ML estimates for real and hypothetical materials

Q: What does ML-DFT-r2SCAN give for TaCo$_{3}$Mn$_{2}$ (space group P4/mmm)?
A: The Fermi velocity v$_{F}$ (rms) is 3.39 ×10⁵ m/s.

Task: estimate the ML-DFT-r2SCAN result for P$_{2}$Ag$_{3}$Au$_{3}$ (space group Immm).
Answer: Fermi velocity v$_{F}$ (rms) 7.48 ×10⁵ m/s

Task: estimate the ML-DFT-r2SCAN result for TaRh$_{6}$Zn$_{5}$ (space group I$\bar{4}$3m).
Answer: Fermi velocity v$_{F}$ (rms) 5.05 ×10⁵ m/s

Task: estimate the ML-DFT-r2SCAN result for La$_{13}$Mn$_{2}$Co$_{13}$Cu$_{2}$ (space group P$\bar{3}$m1).
Answer: Fermi velocity v$_{F}$ (rms) 2.00 ×10⁵ m/s

Task: estimate the ML-r2SCAN+rVV10 result for ZrF (space group P4/nmm).
Answer: Fermi velocity v$_{F}$ (rms) 4.43 ×10⁵ m/s

Q: What does ML-DFT-r2SCAN give for Sc$_{5}$Ti$_{6}$Cr$_{2}$Si$_{10}$ (space group R3)?
A: The Fermi velocity v$_{F}$ (rms) is 1.72 ×10⁵ m/s.

Q: What does ML-DFT-r2SCAN give for Sc$_{7}$Ti$_{2}$S$_{2}$ (space group Imm2)?
A: The Fermi velocity v$_{F}$ (rms) is 1.38 ×10⁵ m/s.

Q: What does ML-DFT-r2SCAN give for SrIrGa$_{4}$ (space group Cmcm)?
A: The Fermi velocity v$_{F}$ (rms) is 6.54 ×10⁵ m/s.

Task: estimate the ML-DFT-r2SCAN result for MgSn$_{4}$ (space group I4/mmm).
Answer: Fermi velocity v$_{F}$ (rms) 10.7 ×10⁵ m/s

Task: estimate the ML-DFT-r2SCAN result for Sr$_{2}$ScGa$_{2}$ (space group C2/m).
Answer: Fermi velocity v$_{F}$ (rms) 2.69 ×10⁵ m/s

Task: estimate the ML-DFT-r2SCAN result for LiNiPtC$_{11}$ (space group Fm$\bar{3}$m).
Answer: Fermi velocity v$_{F}$ (rms) 5.10 ×10⁵ m/s

Q: What does ML-DFT-r2SCAN give for Sr$_{4}$Cu$_{5}$Mo$_{4}$O$_{16}$ (space group P3)?
A: The Fermi velocity v$_{F}$ (rms) is 2.83 ×10⁵ m/s.

Task: estimate the ML-DFT-r2SCAN result for Ti2MgRh3 (space group P-3m1).
Answer: Fermi velocity v$_{F}$ (rms) 2.69 ×10⁵ m/s

Task: estimate the ML-DFT-r2SCAN result for BaGa2Pd3 (space group P4/mmm).
Answer: Fermi velocity v$_{F}$ (rms) 6.41 ×10⁵ m/s

Q: What does ML-r2SCAN+rVV10 give for ordered FeHgAs$_{0.875}$P$_{0.125}$ (space group P$\bar{3}$1m)?
A: The Fermi velocity v$_{F}$ (rms) is 3.23 ×10⁵ m/s.

Q: What does ML-DFT-r2SCAN give for Sr$_{2}$Pt$_{3}$Co$_{6}$ (space group P$\bar{6}$2m)?
A: The Fermi velocity v$_{F}$ (rms) is 3.45 ×10⁵ m/s.